# Properties predicted by machine learning for real and hypothetical materials (not simulated directly)

ML-r2SCAN with HSE06's shift run on Ni0.57N0.43 glass (2.604 g/cc) (remark: a learned potential made the glass; this method failed a lab check) finished: refractive index at 633 nm = 2.7
ML-r2SCAN with HSE06's shift run on silicon boron strontium oxynitride glass (Si0.67B0.19Sr0.14O0.639N0.75) (remark: a learned potential made the glass; this method failed a lab check) finished: refractive index at 633 nm = 1.77
ML-r2SCAN with HSE06's shift run on Nb0.96Al0.04Ox glass (remark: a learned potential made the glass; this method failed a lab check) finished: refractive index at 633 nm = 2.12
ML-r2SCAN with HSE06's shift run on Zr0.7Nb0.25Ti0.05Ox glass (remark: a learned potential made the glass; this method failed a lab check) finished: refractive index at 633 nm = 2.23
ML-r2SCAN with HSE06's shift run on hafnium silicon zinc oxynitride glass (Hf0.77Si0.2Zn0.03O0.571N0.932) (remark: a learned potential made the glass; this method failed a lab check) finished: refractive index at 633 nm = 2.43
ML-r2SCAN with HSE06's shift run on amorphous W89N4Ta7 at 3.523 g/cm³ (remark: a learned potential made the glass; this method failed a lab check) finished: refractive index at 633 nm = 2.8
ML-r2SCAN with HSE06's shift run on amorphous Si65La35 oxynitride with 50% N (remark: a learned potential made the glass; this method failed a lab check) finished: refractive index at 633 nm = 2.00
ML-r2SCAN with HSE06's shift run on amorphous Mo86Sc14 oxide (remark: a learned potential made the glass; this method failed a lab check) finished: refractive index at 633 nm = 1.95